Surrogate-model predictions (not first-principles results):

crystal  symmetry  theory  birefringence δ
NaGe₂IO₆  P2₁/c, no. 14  ML-HSE06  0.14
Sc₂Ti₄O₁₁  C2/c, no. 15  ML-HSE06  0.13
Cs3AsO4  P63mc  ML-PBE0, of the electrons alone, at long wavelengths  0.01
CaSnF₄  P3̄, no. 147  ML-HSE06  0.05
Hf₆ZrTi₂O₁₈  Pca2₁, no. 29  ML-r2SCANh, of the electrons alone, at long wavelengths  0.08
RbScSiSe5  Imm2  ML-HSE06  0.43
CaC₄O₉  P4/n, no. 85  ML-HSE06  0.12
Cd₂Os(CP)₆  P3̄1m, no. 162  ML-r2SCAN  0.24
KNaEuNbO₅  P4/nmm, no. 129  ML-r2SCAN, of the electrons alone, at long wavelengths  0.04
Lu₂MgZrO₆  P2₁/c, no. 14  ML-r2SCAN, of the electrons alone, at long wavelengths  0.06
TiHf₂O₆  Aea2, no. 41  ML-HSE06, of the electrons alone, at long wavelengths  0.11
Mn2Ga4Ge3S15  P1  ML-HSE06  0.25
C₁₁H₁₆BrClNOPt  P1̄, no. 2  ML-r2SCAN  0.28
Ca3GaP3  Pnma  ML-r2SCAN  0.09
CsLaZnO₃  Cmcm, no. 63  ML-HSE06  0.13
LiCr(PO₄)F  P1̄, no. 2  ML-r2SCAN and HSE06  0.10
ZnInAlS₂Se₂  P1, no. 1  ML-HSE06  0.04
Au₃SbS₃  R3c, no. 161  ML-r2SCAN  0.06
Na₂U₂GeO₈F₂  I4₁/amd, no. 141  ML-HSE06  0.11
CaNi₂O₃  Cmmm, no. 65  ML-r2SCAN and HSE06  0.05
K₃Li₂ScF₈  I4₁/a, no. 88  ML-r2SCAN, of the electrons alone, at long wavelengths  0.00
Li₂Ga₂Co₂S₇  P1̄, no. 2  ML-HSE06  0.34
MnSnAsO₆  P321, no. 150  ML-HSE06  0.11
La₃YIn₄O₁₂  Pm, no. 6  ML-r2SCAN, of the electrons alone, at long wavelengths  0.03